ScY2Tl3S6 [C2/m], (001) slab, from the bulk band edges
functional: ML-HSE06
ionization energy: 4.19 eV